Surrogate-model predictions

cubic Pt(111) on rhombohedral MgTiO3(01-12) / estimated r2SCAN+rVV10 (remark: this method failed a lab check: work of separation) / work of separation per unit area 1.6 J/m²
Fm-3m NbN(100) on P63/mmc PtSn(10-10) / estimated r2SCAN+rVV10 / work of separation per unit area 1.3 J/m²
rhombohedral CuInO2(01-12) on orthorhombic SrZnO2(001) / estimated r2SCAN+rVV10 / work of separation per unit area 2.4 J/m²
cubic Ta(111) on tetragonal NbP(001) / estimated r2SCAN+rVV10 / work of separation per unit area 4.7 J/m²
cubic TmIn3(110) on tetragonal In(001) / estimated r2SCAN+rVV10 / work of separation per unit area 1.4 J/m²
hexagonal AlB2(10-12) on monoclinic GaTe(20-1) / estimated r2SCAN+rVV10 (remark: this method failed a lab check: work of separation) / work of separation per unit area 0.3 J/m²
orthorhombic MoO3(100) on monoclinic ZrS3(001) / estimated r2SCAN+rVV10 / work of separation per unit area 0.2 J/m²
hexagonal Ta2AlC(0001) on tetragonal MnPd(110) / estimated r2SCAN+rVV10 / work of separation per unit area 4.4 J/m²